Surrogate-model predictions

With ML-HSE06, we obtain for a barium–magnesium defect pair (Ba_Si–Mg_Si) in alpha-quartz SiO2 (remark: shallow levels aren't counted) a transition level above valence band (0/-1) of 3.06 eV. Calculations on migration of the iron interstitial in Si3N4 (#176) (β-phase, +2 charge state) with ML-predicted HSE06 yield a migration barrier of 0.33 eV. Calculations on a lanthanum–lithium defect pair (La_O–Li_i) in rhombohedral LaAlO3 (#167) with surrogate HSE06 (remark: shallow levels aren't counted) yield a transition level above valence band (+2/+1) of 3.63 eV. With surrogate HSE06, we obtain for Se on F's site next to interstitial O in CaF2 (Fm-3m) (remark: shallow levels aren't counted) a transition level above valence band (+3/+2) of 1.53 eV. With ML-HSE06, we obtain for a chlorine–phosphorus defect pair (Cl_C–P_C) in 3C-SiC (#216) (remark: shallow levels aren't counted) a transition level below conduction band (+4/+3) of 1.31 eV. With ML-predicted HSE06, we obtain for a beryllium–beryllium defect pair (Be_Al–Be_Al) in α-Al2O3 a binding energy (positive if they attract) (Be_Al(+1) + Be_Al(+1) → Be_Al–Be_Al(+2)) of 0.71 eV. Calculations on a barium–nitrogen defect pair (Ba_In–N_P) in InP with ML-estimated HSE06 (remark: shallow levels aren't counted) yield a transition level above valence band (0/-1) of 0.29 eV. With surrogate r2SCAN, we obtain for migration of the molybdenum interstitial in ZnO (+2 charge state) a migration barrier of 1 eV. With ML-estimated HSE06, we obtain for migration of the chromium interstitial in ZnTe (+3 charge state) a migration barrier of 1.19 eV. Calculations on migration of the antimony interstitial in GeO2 (#136) (rutile, +1 charge state) with ML-estimated r2SCAN yield a migration barrier of 1.01 eV. Calculations on migration of the potassium interstitial in SnO (#129) (tetragonal, +1 charge state) with surrogate r2SCAN yield a migration barrier of 0.57 eV. Calculations on S on O's site next to a vacancy of In in InGaZnO4 (P2/m) (an ordered alloy) with surrogate HSE06 yield a binding energy (positive if they attract) (S_O(+3) + v_In(0) → S_O–v_In(+3)) of 6.23 eV. With ML-predicted r2SCAN, we obtain for migration of the zirconium interstitial in Y3Al5O12 (#230) (garnet, +4 charge state) a migration barrier of 1.73 eV. With estimated HSE06, we obtain for a gallium–zirconium defect pair (Ga_As–Zr_Ga) in CuAu-type InGaAs2 (an ordered alloy) (remark: shallow levels aren't counted) a transition level below conduction band (0/-1) of 0.4 eV. Calculations on an aluminum–indium defect pair (Al_Ge–In_Ge) in Ge with ML-predicted HSE06 yield a binding energy (positive if they attract) (Al_Ge(-1) + In_Ge(-1) → Al_Ge–In_Ge(-2)) of -0.64 eV. Calculations on an iron–iron defect pair (Fe_i–Fe_i) in baddeleyite-type HfO2 with estimated HSE06 yield a binding energy (positive if they attract) (Fermi level at the host's own trapped hole's level) of -3.98 eV. Calculations on a lanthanum–magnesium defect pair (La_In–Mg_In) in bixbyite In2O3 with ML-predicted HSE06 yield a binding energy (positive if they attract) (La_In(0) + Mg_In(+1) → La_In–Mg_In(+1)) of 0.64 eV. With ML-estimated HSE06, we obtain for an arsenic–arsenic defect pair (As_Se–As_Se) in 2H-WSe2 a binding energy (positive if they attract) (between neutral defects) of 0.49 eV. Calculations on a sulfur–vacancy defect pair (S_Si–V_Ge) in zinc-blende SiGe (an ordered alloy) with ML-HSE06 yield a binding energy (positive if they attract) (between neutral defects) of 2.64 eV. With ML-predicted HSE06, we obtain for a vacancy–nickel defect pair (V_O–Ni_i) in hafnon (HfSiO4) a binding energy (positive if they attract) (v_O(+2) + Ni_i(0) → v_O–Ni_i(+2)) of 1.78 eV. With ML-predicted HSE06, we obtain for an indium–antimony defect pair (In_Zr–Sb_Zr) in monoclinic ZrO2 (#14) a binding energy (positive if they attract) (Fermi level at mid-gap) of 0.32 eV. Calculations on an indium–hydrogen defect pair (In_Mg–H_i) in MgO with ML-predicted HSE06 yield a binding energy (positive if they attract) (In_Mg(0) + H_i(-1) → In_Mg–H_i(-1)) of 0.44 eV. With estimated HSE06, we obtain for Ge on Si's site next to interstitial vanadium (V, which isn't a vacancy) in diamond cubic Si (Fd-3m) a binding energy (positive if they attract) (Ge_Si(0) + vanadium_i(+2) → Ge_Si–vanadium_i(+2)) of 0.01 eV. Calculations on an arsenic–chlorine defect pair (As_C–Cl_C) in C (#227) with estimated HSE06 (remark: shallow levels aren't counted) yield a transition level below conduction band (+3/+2) of 4.35 eV.